ML-r2SCAN+rVV10 gives P63/mmc AgCoO2(10-12) on F-43m CdS(111)A (remark: this method failed a lab check) a work per unit area to separate the interface into two free surfaces of 1.41 J m⁻².

an ML model of a dielectric-dependent hybrid with spin–orbit coupling predicts that the β-Al0.5In0.5GaO3/β-(Al0.75In0.25)2O3 interface grown on β-Al1.25In0.5Ga0.25O3(−201) (remark: this method failed a lab check) has a ΔE_v (β-Al0.5In0.5GaO3 relative to β-Al1.5In0.5O3) of 0.49 eV.

ML-LDA gives Sn4Se5 in I-4 a bulk modulus B_0 of 34.1 GPa.

ML-r²SCAN predicts that hexagonal In1 Se1 Zr2 in P6_3/mmc, No. 194 has an average linear thermal expansion coefficient at room temperature of 10.2 ppm/°C.

ML-r2SCAN+rVV10 with HSE06 band edges predicts that Tl (0001) on M′-fergusonite-structured YTaO4 (010) has a Schottky barrier height for electrons of 0.89 eV.

ML-r²SCAN gives InAg8Bi6AsS16 in R-3m an E_f of -0.26 eV atom⁻¹.

ML-r2SCAN with HSE06's shift gives a-Na–Si–Zr–O (52.4 at.% Na, 3.6 at.% Si, 3.6 at.% Zr and 40.5 at.% O) (remark: a learned potential made the glass; this method failed a lab check) an estimated optical band gap (Tauc) of 3.40 eV.

ML-r2SCAN on a learned potential's paths gives v(B) migration in trigonal B1 Cu1 Se2 Ti2 in P3m1, No. 156 (path: the easiest) a migration energy of 2.28 eV.

ML-r²SCAN predicts that a-Si–La–Ta–O–N (24.4 at.% Si, 11.3 at.% La, 1.9 at.% Ta, 46.2 at.% O and 16.2 at.% N) (remark: a learned potential made the glass) has a formation energy of -2.64 eV atom⁻¹.

ML-r2SCAN+rVV10 gives orthorhombic Ba1 La2 O5 V1 in Immm, No. 71 a bulk modulus B_0 of 128 GPa.

ML-r²SCAN gives a-Si–La–Ti–O–N (21 at.% Si, 14.6 at.% La, 1.9 at.% Ti, 51.8 at.% O and 10.6 at.% N) (remark: a learned potential made the glass) a formation energy of -2.94 eV atom⁻¹.

ML-HSE06 with spin–orbit coupling predicts that the InAsP (P content 62.5%)/AlGaAs (Al content 62.5%) interface grown on InP(110) (remark: this method failed a lab check) has a ΔE_c (Al0.625Ga0.375As relative to InAs0.375P0.625) of 0.49 eV.